Values estimated by a neural network for known or invented materials (not calculations):

We ran ML-r²SCAN with HSE06 band edges on Te_As in zinc orthoarsenate (P21/c) (in the growth that favours it most) (remark: further charges may be stable) and found that its energy of defect formation with the Fermi level at the gap centre is 0.85 eV.
We ran ML-r²SCAN+rVV10 on the (10-1) surface of CaLa2SnO6 (P21/c) and found that its specific surface energy is 1.37 J m-2.
When tribarium silicate (I4/mcm) is calculated with ML-HSE, the ion-clamped dielectric constant is 3.37.
We ran an ML model of a dielectric-dependent hybrid + spin-orbit coupling on the β-AlGaO3/β-Al0.5In0.5GaO3 interface on β-Al0.25Ga1.75O3(−201) (remark: this method failed a lab check) and found that its ΔEv (β-AlGaO3 relative to β-Al0.5In0.5GaO3) is -0.60 eV.
When MnAg on amorphous ZrO2 is calculated with ML-r²SCAN (remark: a learned potential made the glass; this method failed a lab check), the EWF is 4.01 eV.
When the (100) surface of NiAlO(PO4) (Pnma) (from the bulk band edges) is calculated with ML-HSE, the IP is 9.38 eV.
We ran ML-r²SCAN+rVV10 on KCl(100) [Fm-3m] covered by TiO(001) [C2/m] (remark: this method failed a lab check) and found that its work of interfacial separation is 0.49 J m-2.
When the Os3In–amorphous Al2O3 interface is calculated with ML-r²SCAN (remark: a learned potential made the glass), the rigid work of separation is 0.74 J m-2.
We ran ML-HSE on Ag2Pb3NpS6 (C2/m) and found that its estimated VBM–CBM gap is 1.49 eV.
When Sc4Bi6Te6O9 (Cmcm) is calculated with ML-GW (G0W0@r²SCAN), the estimated VBM–CBM gap is 1.04 eV.
We ran ML-r²SCAN+rVV10 on the (110) surface of HfCo6Ni2Se9 (C2/m) and found that its work function φ is 5.07 eV.
We ran ML-r²SCAN with HSE06 band edges on Ca on K's site in K3Ca2F7 (I4/mmm) (in the growth that favours it most) (remark: further charges may be stable) and found that its energy of defect formation with the Fermi level at the gap centre is -2.00 eV.
We ran ML-r²SCAN on the crystalline Fe–amorphous HfO2 interface (remark: a learned potential made the glass; this method failed a lab check) and found that its EWF is 4.32 eV.
We ran ML-r²SCAN with HSE06 band edges on Si_V in Bi4V2O11 (P-1) (in the growth that favours it most) (remark: further charges may be stable) and found that its energy of defect formation with the Fermi level at the gap centre is 0.49 eV.
We ran ML-r²SCAN on Nb4AlTe8Au (P3m1) and found that its estimated VBM–CBM gap is 0.00 eV.
When KCuUTe3 (Cmcm) is calculated with ML-r²SCAN+rVV10, the heat of formation is -0.95 eV atom⁻¹.
When the GaSb(110)/NbZn3 interface is calculated with ML-r²SCAN, the interfacial energy γ is 0.96 J m-2.
We ran ML-r²SCAN on the GaAs(001)/CoSi2 interface and found that its interfacial energy γ is 1.63 J m-2.
When SrMgSi2S6 (I4/mcm) is calculated with ML-r²SCAN+rVV10, the heat of formation is -1.29 eV atom⁻¹.
When the (100) surface of BaLa2MgO5 (P2) is calculated with ML-r²SCAN+rVV10, the IP is 4.57 eV.
We ran ML-r²SCAN on SrCaCdP2 (Cmc21) and found that its estimated VBM–CBM gap is 1.33 eV.
When Ba4Li3V2Ag3S12 (P21) is calculated with ML-r²SCAN, the ion-clamped dielectric constant is 5.85.
When MgCa2As2 (P-3m1) is calculated with ML-r²SCAN and r²SCAN+rVV10, the ion-clamped dielectric constant is 7.57.
We ran ML-GGA-PBEsol on Ta2Nb5W5 (Pm) and found that its elastic shear modulus is 69 GPa.